AgZn2GaSe2S2 [Cm], neutral Se vacancy, Se-rich by ML-r2SCAN+rVV10 -> formation energy 2.02 eV
NbRh [P4/mmm], neutral Nb vacancy, Nb-rich by ML-DFT (r2SCAN) -> formation energy 2.41 eV